1. ordered Mo0.75W0.25Se2 (Cm): ML-r²SCAN+rVV10 shifted to the HSE06 gap direct absorption at 589 nm 13.8 per μm
2. C17H18FeO (P1): ML-r²SCAN+rVV10 shifted to the HSE06 gap direct absorption at 589 nm 0.0 per μm